Machine-learning estimates, not calculations

## P63/mmc V2GaC(0001) on Pm-3m Ti3AlC(100)
ML-estimated r2SCAN+rVV10 results
work of separation: 4.64 J/m²

## Fm-3m Cu(111)/P21/c As2Se3(010)
ML-estimated r2SCAN+rVV10 results
remark: this method failed a lab check: work of separation
work of separation: 0.9 J/m²